Estimates for ideal, clean interfaces

| compound | functional | remark | result |
|---|---|---|---|
| Ir (001) on FeB-structured ZrSi (210) | ML-r2SCAN+rVV10 | this method has passed no lab check, and failed one on pairs that react | interface separation energy 5.1 J m-2 |
| Ir (100)/Ru5Si3 (110) interface | ML-r2SCAN+rVV10 | - | work of separation per unit area 5.4 J m-2 |
| Ba3V2O8 (0001)/B6P (0001) interface | ML-r2SCAN+rVV10 | - | work of separation per unit area 0.3 J m-2 |
| Ga3PO7 (11-20)/BP (100) interface | ML-r2SCAN+rVV10 | - | work of separation per unit area 3.3 J m-2 |
| Pb (111)/RbBr (100) interface | ML-r2SCAN+rVV10 | this method failed a lab check: work of separation | work of separation per unit area 0.2 J m-2 |
| Rh (111)/InPO4 (010) interface | ML-r2SCAN+rVV10 | this method failed a lab check: work of separation | work of separation per unit area 1.1 J m-2 |
| Fd-3m YIr2(111) on Pbcm PbO(100) | ML-r2SCAN+rVV10 | this method failed a lab check: work of separation | work of separation per unit area 1.2 J m-2 |
| Pd (111)/hexagonal NbN (10-11) interface | ML-r2SCAN+rVV10 | - | work of separation per unit area 4.5 J m-2 |